Estimates from a network trained on simulations for materials that may not exist (not simulated directly):

AlCdLa3S7 (space group P6_3) by ML-hybrid DFT (HSE06) -> electronic permittivity 6.0
AgSi/a-ZrO2 by ML-DFT (r2SCAN) (remark: a learned potential made the glass; this method failed a lab check) -> effective work function 4.0 eV
glassy Ta0.5Si0.38Al0.12OxNy (N/(N+O) = 0.38) by ML-hybrid DFT (HSE06) (remark: a learned potential made the glass) -> predicted gap with tail states 3.3 eV
InAs/In0.3125Al0.6875As0.9375P0.0625 on InP(001) by ML-HSE06 + SOC (remark: this method failed a lab check) -> electron barrier from the first layer into the second 1.0 eV
SnCoF6 (space group Fm-3m) by ML-PBE0 -> predicted band gap 5.0 eV
VPdCuP2 (space group P21/m), V migration by the interstitial mechanism, path: the easiest by ML-r2SCAN on a learned potential's paths -> migration barrier 1.1 eV
I4/mmm Sm2O2Te(101) on P63/mmc BaAgP(0001) by ML-r2SCAN+rVV10 with HSE06 band edges (remark: 4f levels left out) -> valence offset (film less substrate) -1.4 eV
β-Al0.75Ga1.25O3/β-Al1.25Ga0.75O3 on β-Al1.25In0.5Ga0.25O3(001) by an ML model of a dielectric-dependent hybrid + SOC (remark: this method failed a lab check) -> electron barrier from the first layer into the second 0.5 eV
Pt5Mg3 (space group I-4m2), (116) surface by ML-DFT (r2SCAN) -> work function 4.6 eV
glassy Li25Nb41S27Si7 by ML-r2SCAN with HSE06's shift (remark: a learned potential made the glass; this method failed a lab check) -> predicted Tauc gap 2.6 eV
V2O5(001)/K3Bi(0001) by ML-r2SCAN+rVV10 with HSE06 band edges -> valence offset (film less substrate) -2.4 eV
Zn3Ru3Pt2 (space group Pmmm) by ML-DFT (r2SCAN) -> plasma frequency 4.7 eV
NbBiNa2O6 (space group P2/c) by ML-hybrid DFT (HSE06) -> predicted band gap 2.9 eV
Hf13Se18S6 (space group R3) by ML-PBEsol + SOC -> resistivity at 300 K 127 μΩ cm
WS2(0001)/Ge3N4(10-10) by ML-r2SCAN+rVV10 with HSE06 band edges -> valence offset (film less substrate) 0.2 eV
TaB(010) on a Cu2O(110) substrate by ML-r2SCAN+rVV10 with HSE06 band edges (remark: this method failed a lab check) -> electron barrier 0.7 eV